Values estimated by a neural network for materials that may not exist (not first-principles results)

ML-r2SCAN+rVV10 with HSE06 band edges run on hexagonal ordered W₀.₅Mo₀.₅TeSe (space group P6̄m2), substitutional N on the Te site (remark: further charges may be stable) finished: acceptor ionization energy (0/-) = 0.5 eV
ML-DFT-r2SCAN run on orthorhombic MnCr₂N₃ (space group Cmce) finished: bare plasma frequency ωpl = 2.0 eV
ML-DFT-HSE06 run on Mg2Lu2O7 (space group Fd-3m) finished: predicted band gap = 3.1 eV
ML-HSE06+SOC run on Cd₀.₅₆₂₅Zn₀.₄₃₇₅Se/Zn₀.₁₂₅Mg₀.₈₇₅S₀.₃₇₅Se₀.₆₂₅ heterostructure, strained to In₀.₂₅Ga₀.₇₅As (001) (remark: this method failed a lab check) finished: conduction band offset of Zn₀.₁₂₅Mg₀.₈₇₅S₀.₃₇₅Se₀.₆₂₅ with respect to Zn₀.₄₃₇₅Cd₀.₅₆₂₅Se = 0.9 eV
ML-DFT-r2SCAN run on rhombohedral Ni₃Sn₂Sb₆ (space group R3̄m) finished: bare plasma frequency ωpl = 4.3 eV
ML-DFT-r2SCAN run on brownmillerite C2A (remark: without LO-TO splitting) finished: ω_max(Γ) = 847 cm-1
ML-DFT-r2SCAN run on tetragonal AgCa₂AlSe₄ (space group I4̄2m) finished: total (electronic + ionic) dielectric constant = 10
ML-HSE06+SOC run on AlSb/Al₀.₂₅In₀.₇₅P heterostructure, strained to GaP (001) (remark: this method failed a lab check) finished: valence band offset of AlSb with respect to In₀.₇₅Al₀.₂₅P = 1.2 eV